Machine-learning estimates for real and hypothetical materials (not first-principles results)

[an ML model of the study of adsorption in HSE06+D4 (starting from r2SCAN's structures)] Co₂NGe₂(0001) in P3̄m1, #164: O adsorption energy (HSE06+D4) = 0.92 eV
[ML-r2SCAN+rVV10] amorphous Zr65Y27Si8 oxynitride with 20% N (remark: a learned potential made the glass): per-atom formation energy = -3.24 eV atom⁻¹
[ML-r2SCAN] RuPdAs in F-43m: E_form = -0.26 eV atom⁻¹
[ML-r2SCAN] Ca₃SiO₄I₂ in P1̄, #2: Tr(κL)/3 of the isotopically pure material at room temperature (BTE, r2SCAN functional) = 0.93 W/m-K
[ML-r2SCAN+rVV10] K₂UZrS₄(100) in P2/m, #10: surface formation energy = 0.59 J m⁻²
[ML-r2SCAN] BaRaMg₂Cl₈ in P2/c, #13, temperature: 300: Tr(κL)/3 of the isotopically pure material at room temperature (BTE, r2SCAN functional) = 0.47 W/m-K
[an ML model of a dielectric-dependent hybrid+SOC] junction between β-(AlₓGa₁₋ₓ)₂O₃ (x = 0.125) and β-Ga₂O₃, strained to β-Al₁.₅In₀.₅O₃ (2̄01) (remark: this method failed a lab check): electron barrier from β-Al₀.₂₅Ga₁.₇₅O₃ into β-Ga₂O₃ = -0.17 eV
[ML-r2SCAN+rVV10] bilayer VLiAs2S6 (remark: this method failed a lab check): separation work = 0.259 J m⁻²
[ML-r2SCAN with hybrid band edges] amorphous La₀.₉Sr₀.₁O₁.₄₅ on InSb (remark: a learned potential made the glass; this method failed a lab check): conduction band offset (CBO, La₀.₉Sr₀.₁O₁.₄₅ relative to InSb) = 3.10 eV
[ML-r2SCANh] Sc2Cu14B4O21 in Cm: predicted Eg = 0.86 eV
[ML-r2SCAN+rVV10 on a learned potential's paths] ZnSe in P63mc, Zn migration by the vacancy mechanism, charge: 2, path: the easiest: diffusion energy barrier = 1.15 eV
[ML-r2SCAN+rVV10 with HSE06 band edges] P42/mnm IrO2(110) on Fm-3m ThO2(111) (remark: this method failed a lab check): n-type SBH = 3.79 eV
[ML-r2SCAN+rVV10] K₆HgSe₄ in P6₃mc, #186: mh* = 3.3 m0
[ML-r2SCAN+rVV10] K₄VP₂S₉ in Pna2₁, #33: elastic shear modulus = 9.0 GPa
[ML-r2SCAN+U] Pb₂MnO₆ in P4₂/mnm, #136: B0 = 173 GPa
[ML-HSE06+SOC] Zn0.1875Cd0.8125S0.9375Se0.0625/In0.625Al0.375As0.875P0.125 on InAs(110) (remark: this method failed a lab check): electron barrier from Zn₀.₁₈₇₅Cd₀.₈₁₂₅S₀.₉₃₇₅Se₀.₀₆₂₅ into In₀.₆₂₅Al₀.₃₇₅As₀.₈₇₅P₀.₁₂₅ = 0.14 eV